Estimates for ideal, clean interfaces

Task: estimate the ML-r²SCAN+rVV10 result for orthorhombic perovskite YScO3 (100) with an orthorhombic ZrGe2 (010) overlayer (remark: this method failed a lab check: work of separation).
Answer: work of separation 1.39 J/m²

Task: estimate the ML-r²SCAN+rVV10 result for cubic MgAu (111) with a hexagonal Ti2AlC (0001) overlayer.
Answer: work of separation 3.26 J/m²

Q: What does ML-r²SCAN+rVV10 give for P4/mmm NbIr(100) on P4/nmm ZrSiSe(001)?
A: The work of separation is 2.13 J/m².

Task: estimate the ML-r²SCAN+rVV10 result for F-43m GaAs(111)A on F-43m AlP(111)A.
Answer: work of separation 1.69 J/m²

Q: What does ML-r²SCAN+rVV10 give for rhombohedral RbLuSe2 (0001) with a trigonal MgCl2 (0001) overlayer?
A: The work of separation is 0.18 J/m².

Q: What does ML-r²SCAN+rVV10 give for trigonal Te (10-10) with a fcc Cu (110) overlayer (remark: this method failed a lab check: work of separation)?
A: The work of separation is 1.79 J/m².

Task: estimate the ML-r²SCAN+rVV10 result for cubic YP (100) with a face-centered cubic Au (110) overlayer.
Answer: work of separation 1.62 J/m²

Q: What does ML-r²SCAN+rVV10 give for B1 HoAs (100) with a body-centered cubic V (100) overlayer?
A: The work of separation is 2.65 J/m².

Task: estimate the ML-r²SCAN+rVV10 result for tetragonal BaNb7O9 (001) with an orthorhombic BaAg2 (011) overlayer.
Answer: work of separation 1.09 J/m²

Q: What does ML-r²SCAN+rVV10 give for 3C-Ag (110) with an orthorhombic Cr3C2 (101) overlayer?
A: The work of separation is 2.32 J/m².

Q: What does ML-r²SCAN+rVV10 give for tetragonal FePt (101) with a cubic LaZn (110) overlayer?
A: The work of separation is 3.14 J/m².

Task: estimate the ML-r²SCAN+rVV10 result for Fm-3m ThO2(111) on P63/mmc InSe(0001).
Answer: work of separation 0.51 J/m²

Q: What does ML-r²SCAN+rVV10 give for Sr(001) on Pb-ended PbTiO3(100) (tetragonal perovskite structure) (remark: this method failed a lab check: a work of adhesion's change between two substrates)?
A: The work of separation is 0.97 J/m².

Task: estimate the ML-r²SCAN+rVV10 result for cubic NbRuSb (100) with a tetragonal GeO2 (100) overlayer.
Answer: work of separation 1.65 J/m²

Q: What does ML-r²SCAN+rVV10 give for body-centered cubic K (110) with a CrB-type TaB (111) overlayer?
A: The work of separation is 1.04 J/m².

Task: estimate the ML-r²SCAN+rVV10 result for tetragonal Ga2Te5 (101) with an orthorhombic perovskite YScO3 (100) overlayer.
Answer: work of separation 0.94 J/m²